Formula & Symmetry & Case & Theory & Remark & Transition level above valence band (+1/0) [eV] \\
\hline
As2S3 & P-1 & Cl on S's site & ML-HSE06 & further charges may be stable & 1.1 \\
YScAl2O6 & C2/c & H in an interstitial position & ML-DD-RSH-CAM & further charges may be stable & 5.7 \\
BeGeAsP & Cc & Sb replacing Ge & ML-DD-RSH-CAM & further charges may be stable & 1.4 \\
MgWO4 & P2/c & Cr replacing Mg & ML-r²SCAN with HSE06 band edges & further charges may be stable & 4.1 \\
CaSr2O3 & Immm & Mg replacing Sr & ML-r²SCAN with HSE06 band edges & further charges may be stable & 0.5 \\
CdAlGeAs3 & Cc & As monovacancy & ML-DD-RSH-CAM & further charges may be stable & 0.4 \\
Zn3AlAsS3 & R3m & interstitial Al & ML-HSE06 & further charges may be stable & 2.4 \\
KIO4 & I4_1/a & F replacing O & ML-r²SCAN with HSE06 band edges & further charges may be stable & 2.4 \\
Sr3In2As4 & C2/c & interstitial In & ML-r²SCAN+rVV10 with HSE06 band edges & further charges may be stable & 1.1 \\
ScNbO4 & P2/c & Nb-on-Sc antisite & ML-DD-RSH-CAM & further charges may be stable & 4.9 \\
La2SiO5 & C2/c & F replacing O & ML-HSE06 & further charges may be stable & 5.4 \\
YTaO4 & P2/c & W replacing Ta & ML-HSE06 & further charges may be stable & 3.8 \\